Surrogate-model predictions for possibly hypothetical materials (not simulated directly)

[an ML model of the study of a defect (r²SCAN+rVV10, against HSE06's band edges)] Zn4Te3Se [P-43m], Tl on Zn's site (remark: further charges may be stable): defect's formation energy in mid-gap, under the growth that favours it = 0.98 eV
[ML-r²SCAN with HSE06 band edges] PtSe [P42/mbc, no. 135], Cl replacing Se, defect formation energy minimized over growth conditions (remark: further charges may be stable): formation energy with Fermi level in mid gap = 1.01 eV
[ML-DFT-r2SCAN] Y4CoSb [Imma, no. 74], (110) face: work function = 3.27 eV
[ML-r²SCAN+U] YLi3Co4O12 [Im-3, no. 204]: electronic permittivity = 9.5
[ML-DFT-HSE06] SrCd2As2 [P-3m1, no. 164]: energy of formation = -0.77 eV/atom
[ML-DFT-r2SCAN] Ba2Pd12Ge7 [P-3], (0001) surface: work function = 2.73 eV
[ML-r²SCAN+U] Li4NiSi2O7 [Cc, no. 9]: mean electron mass = 27.0 m_e
[ML-r²SCAN+rVV10 with HSE06 band edges] Bi (0001) bonded to ZrSiO4 (101): electron barrier = 3.45 eV
[an ML model of a dielectric-dependent hybrid with spin–orbit coupling] junction between Sr0.5Ca0.5SnO3 and AgNbO3 (substrate: KNbO3(001)) (remark: this method failed a lab check): hole barrier from the first layer into the second = -1.47 eV
[ML-DFT-HSE06] Ba3Nb2O8 [C2, no. 5]: predicted band gap = 5.85 eV
[ML-DFT-r2SCAN] Mg5Si4Pd5F4 [I4/mmm, no. 139]: bulk modulus = 111 GPa
[ML-r²SCAN with HSE06 band edges] Hf2Cu in contact with Si (001) (remark: this method failed a lab check): electron barrier = 0.28 eV